Machine-learning estimates, not calculations

cubic yttrium oxide (Ia-3, #206), W–Mg complex (W_Y–Mg_Y) by ML-estimated HSE06 hybrid DFT → binding energy of the complex (Mg_Y⁻¹ + W_Y⁻¹ ⇌ (Mg_Y-W_Y)⁻², positive means attraction) 0 eV
monoclinic HfO2 (P21/c), interstitial F next to interstitial Li by ML-HSE06 hybrid DFT → binding energy of the complex (F_i⁻¹ + Li_i⁻¹ ⇌ (F_i-Li_i)⁻², positive means attraction) 0.16 eV